Machine-learning estimates, not calculations

| compound | system | method | remark | result |
|---|---|---|---|---|
| 3C-SiC | Co on C's site next to interstitial Ni | ML-HSE06 | shallow levels aren't counted | energy of the +2/+1 transition above the valence band top 0.48 eV |
| monoclinic HfO2 | Na_Hf-Sn_Hf complex | estimated HSE06 | shallow levels aren't counted | transition level below conduction band (-3/-5) 0.58 eV |